These calculated values have been blurred a little, so none is exact.

The approximate r2SCAN meta-GGA functional places the migration barrier (in all three dimensions) for migration of the Sn_Ta–v_Ta pair in bcc Ta at 0.91 eV.
What does approximate r2SCAN meta-GGA give for the transition level above valence band (+2/-1) of N on O's site next to Si on Hf's site in monoclinic HfO2 (P21/c)? 1.2 eV.
Approximate HSE06 hybrid DFT predicts the binding energy (positive if they attract) (In_Zn(+1) + H_i(+1) + 2 e⁻ → In_Zn–H_i(0)) for In on Zn's site next to interstitial H in wurtzite ZnO (P63mc) to be -0.6 eV.
In approximate r2SCAN meta-GGA, the energy relative to the main interface site (as an interstitial, in the interface) associated with the O interstitial at the interface between the Ge layer and the underlying Si0.25Ge0.75(001) (1.59×10¹⁴/cm²) (remark: the alloy is an ordered stand-in) is 0.04 eV.
Note on the In0.25Ga0.75N-on-GaN(0001) heterointerface: valence band offset (In0.25Ga0.75N less GaN) with approximate r2SCAN meta-GGA is about 0.00 eV.
The table lists the approximate r2SCAN meta-GGA segregation energy (from the interior of Si) for Br in an interfacial interstitial site of the Ge-on-Si(001) heterostructure (0.84×10¹⁴/cm²) as about -0.47 eV.
The approximate HSE06 hybrid DFT data give the transition level above valence band (+1/0) for a Ca–Zn defect pair (Ca_Al–Zn_Al) in AlN (aluminum nitride) as 0.17 eV.
The transition level above valence band (+1/0) for F on O's site next to Ga on Hf's site in HfZrO4 (Pc, an ordered alloy), according to approximate r2SCAN meta-GGA, is 0.1 eV.
For reference, the approximate HSE06 hybrid DFT binding energy (positive if they attract) (between neutral defects) for an O–Ti defect pair (O_C–Ti_Si) in 4H-SiC is about 1.62 eV.
What does approximate HSE06 hybrid DFT give for the binding energy (positive if they attract) (Fermi level at the valence band's top) of a Cd–Mg defect pair (Cd_Ga–Mg_Ga) in GaN (gallium nitride)? 0.66 eV.
Approximate r2SCAN meta-GGA puts the segregation energy per defect for a Σ7(123) grain boundary in W with B at interstitial site 2 at -3.59 eV.
Modelling the interface of AlAs1−xSbx (x = 0.25) with CdS1−xSex (x = 0.4375) (substrate: GaP0.3125Sb0.6875(110)) with approximate HSE06 with spin–orbit coupling, one finds that the hole barrier from the first layer into the second is 1.1 eV.
For Ibam Ba2ZnAs2(110) on P-6m2 GaSe(0001), approximate r2SCAN+rVV10 with HSE06 band edges gives the valence offset (film less substrate) as about 1.5 eV.
Within approximate r2SCAN meta-GGA, the segregation energy at the deepest site for a solid solution of potassium in silver at a temperature of 550 K comes to about -1.00 eV.
Approximate HSE06 hybrid DFT puts the migration barrier (in all three dimensions) for migration of the In_Sc–v_Sc pair in bixbyite Sc2O3 (charge state -3) at 2.24 eV.
With exchange and correlation described by approximate HSE06 hybrid DFT, the binding energy (positive if they attract) (between neutral defects) for P on Si's site next to interstitial N in 4H-SiC (P63mc) (remark: N_i can rearrange into a lower defect) is 2.22 eV.
Property: metastable transition level below conduction band (+2/+1); system: a missing O atom (v_O) in α-quartz SiO2; approximate HSE06 hybrid DFT value: 4.10 eV.
The approximate HSE06 hybrid DFT value of the transition level above valence band (0/-1) for a F–Ta defect pair (F_S–Ta_Mo) in 2H-MoS2 is about 0.93 eV.
